ML estimates for real and hypothetical materials (not calculations)

Task: estimate the ML-r2SCAN meta-GGA result for YMnNiC2 (I-4m2).
Answer: plasma frequency 3.9 eV

Q: What does ML-r2SCAN meta-GGA give for BaC2Cr3PdRh2 (No. 146)?
A: The plasma frequency is 1.9 eV.

Q: What does ML-r2SCAN meta-GGA give for Cu3Ti3N (Fd-3m)?
A: The plasma frequency is 1.9 eV.

Q: What does ML-r2SCAN meta-GGA give for Al2Ca2InScTc (No. 74)?
A: The plasma frequency is 2.9 eV.

Q: What does ML-r2SCAN meta-GGA give for Ba3Ag8Zn3 (I422)?
A: The plasma frequency is 3.6 eV.

Task: estimate the ML-r2SCAN meta-GGA result for Hf6AlSn (P4/mmm).
Answer: plasma frequency 3.3 eV

Task: estimate the ML-r2SCAN meta-GGA result for IrMgNi (No. 63).
Answer: plasma frequency 4.0 eV

Task: estimate the ML-r2SCAN meta-GGA result for Zr3Ni4Ga4 (Immm).
Answer: plasma frequency 3.4 eV

Task: estimate the ML-r2SCAN meta-GGA result for AlFe6Ga2 (No. 12).
Answer: plasma frequency 5.3 eV

Q: What does ML-r2SCAN meta-GGA give for MgSiPt2 (I4/mmm)?
A: The plasma frequency is 5.9 eV.

Task: estimate the ML-r2SCAN meta-GGA result for PPt2Te2 (No. 139).
Answer: plasma frequency 5.1 eV

Q: What does ML-r2SCAN meta-GGA give for LiOs4Pa2Sn (No. 123)?
A: The plasma frequency is 3.6 eV.

Q: What does ML-r2SCAN meta-GGA give for Al2Cu9Zn (No. 123)?
A: The plasma frequency is 8.2 eV.

Q: What does ML-r2SCAN meta-GGA give for Ca3ScSi2AsRh5 (Pbcm)?
A: The plasma frequency is 2.7 eV.

Q: What does ML-r2SCAN meta-GGA give for Al5Zn5Fe12Mo2 (Cm)?
A: The plasma frequency is 2.3 eV.

Task: estimate the ML-r2SCAN meta-GGA result for Co7Ge4Ti4 (No. 215).
Answer: plasma frequency 1.9 eV